Estimates for ideal, clean interfaces

- cubic NiMnSb(110) on top of orthorhombic Sr₂Nb₂O₇(010): ML-estimated r²SCAN+rVV10 (remark: this method failed a lab check: work of separation) work of separation 1.3 J/m²
- cubic Cu(111) on top of cubic Si(110): ML-estimated r²SCAN+rVV10 (remark: this method failed a lab check: work of separation) work of separation 2.9 J/m²
- orthorhombic CaAg(010) on top of orthorhombic PtSi(100): ML-estimated r²SCAN+rVV10 work of separation 2.5 J/m²
- cubic LuIr₂(111) on top of trigonal HfTe₂(0001): ML-estimated r²SCAN+rVV10 work of separation 1.4 J/m²
- cubic PrMg₂(100) on top of cubic Na(100): ML-estimated r²SCAN+rVV10 work of separation 0.9 J/m²
- cubic Mo(110) on top of cubic NaH(100): ML-estimated r²SCAN+rVV10 (remark: this method failed a lab check: work of separation) work of separation 1.1 J/m²
- hexagonal SrAg₅(0001) on top of tetragonal Nb₅Si₃(110): ML-estimated r²SCAN+rVV10 work of separation 2.5 J/m²
- Tl(0001)–YAlO₃(010) interface: ML-estimated r²SCAN+rVV10 (remark: this method failed a lab check: a work of adhesion's change between two substrates) work of separation 1.1 J/m²
- orthorhombic Ca₂Ge(100) on top of cubic PbS(100): ML-estimated r²SCAN+rVV10 work of separation 1.2 J/m²
- trigonal Ta₂C(011̄1) on top of cubic MgAu(110): ML-estimated r²SCAN+rVV10 work of separation 2.4 J/m²
- cubic HfPdSn(110) on top of tetragonal CuInSe₂(101): ML-estimated r²SCAN+rVV10 work of separation 1.7 J/m²
- cubic Co₂FeAl(110) on top of trigonal Ba₃MgNb₂O₉(101̄2): ML-estimated r²SCAN+rVV10 (remark: this method failed a lab check: work of separation) work of separation 1.4 J/m²
- cubic Co(111) on top of tetragonal Hf₂Si(101): ML-estimated r²SCAN+rVV10 work of separation 3.8 J/m²
- hexagonal NiSb(0001) on top of tetragonal MnPt(001): ML-estimated r²SCAN+rVV10 work of separation 3.6 J/m²
- orthorhombic BaCl₂(100) on top of orthorhombic Ba₂ZnAs₂(010): ML-estimated r²SCAN+rVV10 work of separation 0.4 J/m²
- tetragonal MnIr(112) on top of W(110) [Im3̄m]: ML-estimated r²SCAN+rVV10 work of separation 4.7 J/m²
- cubic VN(100) on top of cubic PrH₂(110): ML-estimated r²SCAN+rVV10 work of separation 1.6 J/m²
- cubic ZrO₂(110) on top of cubic KI(110): ML-estimated r²SCAN+rVV10 work of separation 0.5 J/m²
- P213 RuGe(110) on Fm-3m SrF2(110): ML-estimated r²SCAN+rVV10 work of separation 0.4 J/m²
- Pd(111) on Sr2TiO4(001) (K2NiF4 structure): ML-estimated r²SCAN+rVV10 (remark: this method failed a lab check: a work of adhesion's change between two substrates) work of separation 1.1 J/m²
- cubic BN(100) on top of cubic BaTe(100): ML-estimated r²SCAN+rVV10 work of separation 0.8 J/m²
- cubic SrPd₂(100) on top of tetragonal Ba₂ZrS₄(001): ML-estimated r²SCAN+rVV10 (remark: this method failed a lab check: work of separation) work of separation 1.2 J/m²
- K(110)–LaGaO₃(100) interface: ML-estimated r²SCAN+rVV10 (remark: this method failed a lab check: a work of adhesion's change between two substrates) work of separation 0.8 J/m²
- orthorhombic GeSe(001) on top of tetragonal SnO(001): ML-estimated r²SCAN+rVV10 work of separation 0.3 J/m²